# A fitted model's guesses for possibly hypothetical materials

With ML-HSE06, we obtain for KCs2In3Cl6 [C2/m] a predicted band gap of 3.7 eV.
With ML-HSE06, we obtain for SrSnRuO5 [R3m] a predicted band gap of 1.6 eV.